Learned estimates of DFT results for real and hypothetical materials (not simulated directly)

Formula & Space group & Method & Optical permittivity ε$_{opt}$ \\
\hline
Bi1 Ge1 O5 V1 & P$\bar{1}$ & ML-HSE06 & 4.57 \\
Br10 Cs3 Mn2 Tl1 & Pnma & ML-HSE06 & 3.65 \\